Machine-learning estimates, not calculations

Formula & Symmetry & System & Functional & Result \\
\hline
SiC & P63mc & mobile interstitial Sn [-2], 4H & surrogate r2SCAN & hopping barrier for long-range diffusion 1.98 eV \\
Sc2O3 & - & La_Sc + V_Sc complex in the -3 charge state, bixbyite & surrogate r2SCAN & energy barrier for diffusion (excluding formation) 2.87 eV \\